ML estimates for real and hypothetical materials (not calculations).

Crystal, Space group, Case, Functional, Ionisation energy [eV]
HfNi4O8, R-3m, (01-18) surface, ML-DFT (r2SCAN), 5.78
K2LiCuH4, Fddd, (103) surface, ML-DFT (r2SCAN), 2.99
AgSbS2, "Pnma, #62", (001)-oriented surface, ML-DFT (r2SCAN), 5.55
Sn14Ag7Ga7CdAsP29, "P-1, #2", (010)-oriented surface, ML-DFT (r2SCAN), 5.08